Machine-learning estimates for materials that may not exist

| Compound | Symmetry | Case | Method | Remark | Result |
|---|---|---|---|---|---|
| ZrZnS | P4/nmm | - | ML-DFT-r2SCAN | - | shear modulus 50 GPa |
| amorphous Sn₈Ge₄₆Te₂₃S₂₃ (at.%) | - | - | ML-DFT-r2SCAN | a learned potential made the glass | static relative permittivity 30.2 |
| AgMn2O6 | C2/c | - | ML-DFT-r2SCAN | - | average electron effective mass 3.8 m0 |
| LiBeAl₂Sb₃ | P6₃ | Li_{Be} center, defect formation energy minimized over growth conditions | ML-r2SCAN+rVV10 with HSE06 band edges | further charges may be stable | formation energy for EF in the middle of the band gap 0.05 eV |
| TiNiF | Pnma | V_{Ni}[0] center, Ni-rich | ML-DFT-r2SCAN | - | ΔEf 1.11 eV |
| ScCu4Au | Cm | - | ML-DFT-r2SCAN | without LO-TO splitting | highest phonon wavenumber at q = 0 (without LO–TO splitting) 280 cm⁻¹ |
| monolayer arsenene on HfN(100) | - | - | ML-r2SCAN+rVV10 | - | unrelaxed work of separation W_sep 1.71 J/m² |
| (010)-oriented Sr₂Pb₅Cu₂S₈ surface | P1̄ | - | ML-RPBE | - | COOH adsorption energy (RPBE) 0.25 eV |
| (001)-oriented ZnAl₂SnAs₄ surface | I4̄2m | from the bulk band edges | ML-DFT-HSE06 | - | IP 5.30 eV |
| YPd₄Au₃O₁₂ | Im3̄ | V_{O}[0] center, O-rich | ML-DFT-r2SCAN | - | ΔEf 1.69 eV |
| ordered In₀.₅Sc₀.₅N | I4̄2d | - | ML-DFT-r2SCAN | - | high-frequency dielectric constant ε∞ (r2SCAN) 6.40 |
| (101̄1)-oriented Ni₃Ge₂ surface | R3̄m | - | ML-DFT-r2SCAN | - | work function Φ 4.77 eV |
| NaZnPO₄ | P2₁/c | Zn_{Na} center, defect formation energy minimized over growth conditions | ML-r2SCAN with HSE06 band edges | further charges may be stable | formation energy for EF in the middle of the band gap -0.09 eV |
| AgNa₂LiSc₄O₈ | R3̄m | - | ML-DFT-HSE06 | - | estimated band gap 4.39 eV |
| K₂VCl₄ | P4/mmm | evaluated at temperature T = 300 K | ML-r2SCAN+rVV10 | - | κL (isotopically pure) 1.29 W m-1 K-1 |
| Re(0001)/NaTaO₃(001) stack | - | - | ML-r2SCAN+rVV10 with HSE06 band edges | - | φBn 0.32 eV |
| amorphous Sc53Zn47 oxide | - | - | ML-r2SCAN+rVV10 | a learned potential made the glass | elastic modulus (E) 115 GPa |
| SrErF₅ | Pc | Er_{Sr} center | ML-DFT-HSE06 | further charges may be stable; 4f levels left out | (0/-) defect level above the top of the valence band 8.74 eV |
| TiSe₂/single-layer GaS | - | - | ML-r2SCAN+rVV10 with HSE06 band edges | this method failed a lab check | φBn 1.86 eV |
| (131)-oriented Hf₆C₅N surface | C2/m | - | ML-DFT-r2SCAN | - | γ_surf 1.81 J/m² |
| junction between β-(Al₀.₂₅Ga₀.₇₅)₂O₃ and β-(Al₀.₇₅In₀.₂₅)₂O₃, strained to β-Ga₂O₃ (2̄01) | - | - | an ML model of a dielectric-dependent hybrid + spin-orbit coupling | this method failed a lab check | valence band offset ΔEv (positive if lower in β-Al₁.₅In₀.₅O₃) 0.03 eV |
| NpO₂(CO₃) | Imm2 | (015) face, from the bulk band edges | ML-DFT-r2SCAN | - | IP 7.20 eV |
| film of ZrGe₂ on Ge(111) | - | - | ML-DFT-r2SCAN | - | interfacial energy 0.99 J/m² |
| amorphous Ga0.9Sr0.1O1.45 on Ge | - | - | ML-r2SCAN with hybrid band edges | a learned potential made the glass; this method failed a lab check | conduction band offset ΔEc (positive if lower in Ge) 0.57 eV |
| Cr₂Y₃Si | P3̄1m | migration of the Y interstitial, path: the easiest | ML-r2SCAN on a learned potential's paths | - | activation energy for migration 0.52 eV |
| VCo₄Zn₃ | P4/mmm | - | ML-DFT-r2SCAN | - | intrinsic resistivity at 300 K 19.2 μΩ cm |
| (210)-oriented MnTaN surface | Pnma | - | ML-DFT-r2SCAN | - | work function Φ 4.00 eV |
| ZnNiC₂S₃O₃ | P2/c | - | ML-DFT-r2SCAN | without LO-TO splitting | highest phonon wavenumber at q = 0 (without LO–TO splitting) 1921 cm⁻¹ |
| Ca₂ScTaMoN₆ | P1 | - | ML-DFT-r2SCAN | - | high-frequency dielectric constant ε∞ (r2SCAN) 8.9 |
| amorphous (ZnO)₀.₅₁₇(SnO₂)₀.₃₆(Ga₂O₃)₀.₁₂₄ | - | - | ML-r2SCAN+rVV10 | a learned potential made the glass | ρ 5.96 g/cm^3 |
| junction between Ca₀.₅Pb₀.₅Hf₀.₅Ti₀.₅O₃ and K₀.₅Na₀.₅TaO₃, strained to BiScO₃ (001) | - | - | an ML model of a dielectric-dependent hybrid + spin-orbit coupling | this method failed a lab check | conduction band offset ΔEc (positive if lower in Ca₀.₅Pb₀.₅Hf₀.₅Ti₀.₅O₃) -0.56 eV |
| (101̄1)-oriented Ti₂Cu₂Be₁₅ surface | R3̄m | - | ML-RPBE | - | CO adsorption energy (RPBE) -1.90 eV |